Estimates for ideal, clean interfaces

- trigonal V₆C₅(0001) on top of WC-type MoP(0001): ML-estimated r2SCAN+rVV10 work of separation 6.3 J/m2
- tetragonal CuGaTe₂(110) on top of cubic BeSe(110): ML-estimated r2SCAN+rVV10 work of separation 0.2 J/m2
- P63/mmc Ti2AlC(0001) on R-3 La4Ti3O12(01-12): ML-estimated r2SCAN+rVV10 (remark: this method failed a lab check: work of separation) work of separation 2.1 J/m2
- orthorhombic Hf₃AlN(001) on top of rhombohedral RbHoO₂(10-14): ML-estimated r2SCAN+rVV10 (remark: this method failed a lab check: work of separation) work of separation 1.7 J/m2
- hexagonal VP(10-10) on top of orthorhombic Mg₂SiO₄(100): ML-estimated r2SCAN+rVV10 (remark: this method failed a lab check: work of separation) work of separation 0.5 J/m2
- Tl(0001) on top of ThO₂(111): ML-estimated r2SCAN+rVV10 (remark: this method failed a lab check: a work of adhesion's change between two substrates) work of separation 0.4 J/m2
- hexagonal NiSb(10-11) on top of trigonal TiTe₂(0001): ML-estimated r2SCAN+rVV10 work of separation 1 J/m2
- hexagonal GaN(10-10) on top of 4H SiC(0001)B: ML-estimated r2SCAN+rVV10 work of separation 3.1 J/m2
- Fdd2 Y3Ge5(011) on Pnnm FeP2(101): ML-estimated r2SCAN+rVV10 (remark: this method failed a lab check: work of separation) work of separation 2.4 J/m2
- P6/mmm AlB2(0001) on P63/mmc Hf3Al3C5(0001): ML-estimated r2SCAN+rVV10 work of separation 3.1 J/m2
- P63/mmc Zr(10-11) on I4/mmm Dy2O2Te(102): ML-estimated r2SCAN+rVV10 (remark: this method failed a lab check: work of separation) work of separation 2.2 J/m2
- cubic ScSe(100) on top of monoclinic HfSe₃(001): ML-estimated r2SCAN+rVV10 (remark: this method failed a lab check: work of separation) work of separation 1.2 J/m2